# Output of a DFT surrogate (not simulated directly)

1. MgPd3Sc (010) surface in Cmcm, orthorhombic: ML-r²SCAN surface energy per unit area 1.37 J m⁻²
2. Ga6O13Sn4 in Cm, monoclinic: ML-r²SCAN+U, with HSE06's ε∞ ε_s 14.0